ML estimates for real and hypothetical materials (not first-principles results).

According to ML-DFT-r2SCAN, amorphous calcium-niobium-titanium-zirconium (42 at.% Ca, 21 at.% Nb, 19 at.% Ti and 18 at.% Zr) (remark: a learned potential made the glass) has a formation energy of 0.3 eV/atom. At the ML-DFT-PBEsol level, a (110) slab of YScAl (space group I4/mmm, no. 139) shows a surface energy of 1.2 J/m2. At the ML-DFT-r2SCAN level, Sc4As2O4S5 (space group P1) shows a shear modulus of 28 GPa. At the ML-r2SCAN+rVV10 level, amorphous Si53Se47 (remark: a learned potential made the glass) shows a formation energy of -0.2 eV/atom. At the ML-DFT-r2SCAN level, Ba3Ta6Al4Si8O40 (space group P-1, no. 2) shows a bulk modulus of 115 GPa. At the ML-r2SCAN+rVV10 with HSE06 band edges level, P312 SrGeTeO6(11-20) on R-3m LaSb5O12(10-11) shows a valence offset (film less substrate) of -0.8 eV. According to ML-DFT-r2SCAN, NaAlO2 (space group Pbca) has an electronic permittivity by r2SCAN of 2.5. According to an ML model of a dielectric-dependent hybrid + SOC, the Sr0.5Ca0.5HfO3–La0.5Y0.5Al0.75Sc0.25O3 heterointerface (substrate: Sr0.5Pb0.5HfO3(001)) (remark: this method failed a lab check) has an electron barrier from the first layer into the second of 0.4 eV. According to ML-r2SCAN+rVV10, 1L SnO on a VSe2 electrode has a unrelaxed work of separation of 0.2 J/m². At the ML-r2SCAN+rVV10 level, Au(001)/CuAl2-structured Mo2B(101) (remark: this method failed a lab check) shows a work of separation of 3.5 J/m². According to ML-DFT-HSE06, MgCu(SO4)2 (space group P-3, no. 147) has an estimated band gap of 3.5 eV. According to an ML model of a learned potential, amorphous Al-Si-Sc-O (cation ratio Al:Si:Sc = 37:35:28) has a density of 2.9 g/cm³.